Estimated by a model fitted to DFT

[ML-estimated r2SCAN+rVV10] P6/mmm LaZn5(11-21) on Pnma TiSi(210): work of separation per unit area = 2.36 J m-2
[ML-estimated r2SCAN+rVV10] β-ZrMo2O8(001) on cubic Ge(110): work of separation per unit area = 0.93 J m-2
[ML-estimated r2SCAN+rVV10] orthorhombic KNbO3(100) on cubic ZnSe(100): work of separation per unit area = 0.68 J m-2
[ML-estimated r2SCAN+rVV10] corundum-type Mg4Nb2O9(0001) on orthorhombic CsO(010): work of separation per unit area = 1.19 J m-2
[ML-estimated r2SCAN+rVV10] L12 Ni3Si(100) on η′-Cu6Sn5(100): work of separation per unit area = 3.46 J m-2
[ML-estimated r2SCAN+rVV10] hexagonal YGa2(10-11) on B2 VTc(111): work of separation per unit area = 3.41 J m-2
[ML-estimated r2SCAN+rVV10] Ca(001) bonded to SnO2(110) (remark: this method failed a lab check: a work of adhesion's change between two substrates): interface separation energy = 3.08 J m-2
[ML-estimated r2SCAN+rVV10] cubic NdB6(111) on cubic LaB6(111): work of separation per unit area = 2.98 J m-2
[ML-estimated r2SCAN+rVV10] hexagonal NbB2(10-11) on cubic HfC(100): work of separation per unit area = 2.35 J m-2
[ML-estimated r2SCAN+rVV10] β-W(100) on tetragonal Co2B(110): work of separation per unit area = 5.65 J m-2
[ML-estimated r2SCAN+rVV10] Ce(001) bonded to OsO2(110) (remark: this method has passed no lab check, and failed one on pairs that react): interface separation energy = 5.34 J m-2
[ML-estimated r2SCAN+rVV10] Fm-3m TiN(100) on R-3m LiPb(11-20): work of separation per unit area = 0.94 J m-2
[ML-estimated r2SCAN+rVV10] orthorhombic PbCl2(100) on tetragonal SnO2(100): work of separation per unit area = 0.69 J m-2
[ML-estimated r2SCAN+rVV10] cubic Ta3Al2C(110) on β-W(110): work of separation per unit area = 5.58 J m-2
[ML-estimated r2SCAN+rVV10] R-3m RbTbSe2(0001) on P63/mmc BN(0001): work of separation per unit area = 0.2 J m-2
[ML-estimated r2SCAN+rVV10] rutile IrO2(110) on fcc Pd(100): work of separation per unit area = 2.33 J m-2
[ML-estimated r2SCAN+rVV10] tetragonal Ir3Si(110) on mullite-type Bi2Al4O9(001) (remark: this method failed a lab check: work of separation): work of separation per unit area = 1.42 J m-2
[ML-estimated r2SCAN+rVV10] P63/mmc Mg(10-10) on P42/nmc HfO2(101) (remark: this method failed a lab check: work of separation): work of separation per unit area = 0.96 J m-2
[ML-estimated r2SCAN+rVV10] rhombohedral RbHoO2(0001) on cubic BaZrO3(100): work of separation per unit area = 0.37 J m-2
[ML-estimated r2SCAN+rVV10] Ir(111) bonded to IrSi(011) (remark: this method has passed no lab check, and failed one on pairs that react): interface separation energy = 3.77 J m-2
[ML-estimated r2SCAN+rVV10] orthorhombic SrSn(010) on B2 ErMg(100): work of separation per unit area = 1.12 J m-2
[ML-estimated r2SCAN+rVV10] MAX-phase Ti2GaN(0001) on trigonal SiO2(10-10) (remark: this method failed a lab check: work of separation): work of separation per unit area = 3.83 J m-2
[ML-estimated r2SCAN+rVV10] trigonal Ni2In3(01-11) on α-V3S(110): work of separation per unit area = 2.63 J m-2
[ML-estimated r2SCAN+rVV10] Pm-3m ErMg(100) on I-42m Cu2ZnGeS4(001) (remark: this method failed a lab check: work of separation): work of separation per unit area = 3.84 J m-2